Machine-learning estimates for real and hypothetical materials (not simulated directly):

We ran ML-r2SCAN+rVV10 with HSE06 band edges on a film of body-centered tetragonal In(101) on orthorhombic BaI2(001), lattice match 3 (remark: this method failed a lab check) and found that its n-SBH is 1.74 eV.